Surrogate-model predictions

ML-estimated r²SCAN+rVV10 run on I4/mcm Mo5Ge3(100) on P63/mmc Zr(10-10) finished: work of separation = 3.62 J/m²